Crystal, Space group, Case, Method, E_f (unrelaxed) [eV]
SnCrTi, "P-62m, #189", "neutral titanium vacancy, Ti-rich limit", ML-r²SCAN, 2.10